Estimates for ideal, clean interfaces

Calculations on Imm2 SrSi6N8(010) on R-3 CaMgC2O6(10-14) with ML-predicted r2SCAN+rVV10 yield a W_sep of 1.64 J/m².